-- ML-estimated Young's modulus of Si3Hf2Ba3N2 is 85 gigapascals

Na2As2Se7 datasheet
ML-estimated atomic volume (typ.): 25 Å³